Learned estimates of DFT results (not simulated directly).

crystalline Rh3Hf/amorphous Al2O3
functional: ML-r²SCAN
remark: a learned potential made the glass; this method failed a lab check
Φm,eff: 4.54 eV